Estimated by a model fitted to DFT

With surrogate r2SCAN+rVV10, we obtain for YSi(010) (Cmcm)/TiSi2(111) (Fddd) a work of separation W_sep of 2.1 J m⁻².

Calculations on P4/mmm FePd(001) on Pm-3n V3Ge(100) with surrogate r2SCAN+rVV10 yield a work of separation W_sep of 5.4 J m⁻².

Calculations on YOF(0001) (R-3m)/GdNbO4(22-1) (C2/c) with surrogate r2SCAN+rVV10 yield a work of separation W_sep of 1.4 J m⁻².

Calculations on SrZrO3(110) (Pm-3m)/K2Te(110) (Fm-3m) with surrogate r2SCAN+rVV10 yield a work of separation W_sep of 0.8 J m⁻².

Calculations on Ti(10-10) (P63/mmc)/YCu5(10-10) (P6/mmm) with surrogate r2SCAN+rVV10 yield a work of separation W_sep of 3.5 J m⁻².

Calculations on I4/mmm Pa(101) on Fddd RuAl2(111) with surrogate r2SCAN+rVV10 (remark: this method failed a lab check: work of separation) yield a work of separation W_sep of 3.1 J m⁻².

With surrogate r2SCAN+rVV10, we obtain for YB2(11-20) (P6/mmm)/PaIr3(111) (Pm-3m) a work of separation W_sep of 3.5 J m⁻².

With surrogate r2SCAN+rVV10, we obtain for Cu3Au(111)/V-terminated SrVO3(001) (remark: this method has passed no lab check, and failed one on pairs that react) a work of separation W_sep of 1.2 J m⁻².

With surrogate r2SCAN+rVV10, we obtain for Immm Nb3B4(001) on R-3m CuRhO2(10-14) (remark: this method failed a lab check: work of separation) a work of separation W_sep of 4.3 J m⁻².

With surrogate r2SCAN+rVV10, we obtain for Ge(100) (Fd-3m)/Ba2OTe(001) (P4/nmm) a work of separation W_sep of 0.5 J m⁻².

Calculations on NaLuS2(10-14) (R-3m)/CsPbCl3(110) (Pm-3m) with surrogate r2SCAN+rVV10 yield a work of separation W_sep of 0.4 J m⁻².

Calculations on SrSn(001) (Cmcm)/LiPd(10-11) (P-6m2) with surrogate r2SCAN+rVV10 yield a work of separation W_sep of 1.7 J m⁻².

With surrogate r2SCAN+rVV10, we obtain for In(001) (I4/mmm)/SiGe(110) (F-43m) (remark: this method failed a lab check: work of separation) a work of separation W_sep of 1.6 J m⁻².

Calculations on WB(112) (I41/amd)/TaN(10-10) (P-6m2) with surrogate r2SCAN+rVV10 yield a work of separation W_sep of 2.2 J m⁻².

Calculations on R-3m PdCoO2(0001) on R-3 ZnTiO3(0001) with surrogate r2SCAN+rVV10 (remark: this method failed a lab check: work of separation) yield a work of separation W_sep of 2.6 J m⁻².

With surrogate r2SCAN+rVV10, we obtain for FePd(101) (P4/mmm)/NiMnSb(100) (F-43m) a work of separation W_sep of 3.1 J m⁻².

Calculations on TiRu(110) (Pm-3m)/AgAlTe2(110) (I-42d) with surrogate r2SCAN+rVV10 (remark: this method failed a lab check: work of separation) yield a work of separation W_sep of 2.2 J m⁻².

Calculations on Sc2Se3(001) (Fddd)/HfSe3(001) (P21/m) with surrogate r2SCAN+rVV10 yield a work of separation W_sep of 0.4 J m⁻².

With surrogate r2SCAN+rVV10, we obtain for BiVO4(110) (C2/c)/Se(10-10) (P3121) a work of separation W_sep of 0.3 J m⁻².

With surrogate r2SCAN+rVV10, we obtain for Mo3Si(100) (Pm-3n)/Nb(100) (Im-3m) a work of separation W_sep of 4.7 J m⁻².

Calculations on Fm-3m Cu(100) on P21/m MoTe2(001) with surrogate r2SCAN+rVV10 yield a work of separation W_sep of 1.3 J m⁻².

With surrogate r2SCAN+rVV10, we obtain for TmAu(100) (Pm-3m)/Fe3Al2Si4(010) (Cmcm) a work of separation W_sep of 3.3 J m⁻².

With surrogate r2SCAN+rVV10, we obtain for K(110)/SrMoO4(112) (remark: this method failed a lab check: a work of adhesion's change between two substrates) a work of separation W_sep of 0.6 J m⁻².

With surrogate r2SCAN+rVV10, we obtain for CdSe(111)A (F-43m)/Sb2Te2Se(0001) (R-3m) a work of separation W_sep of 0.3 J m⁻².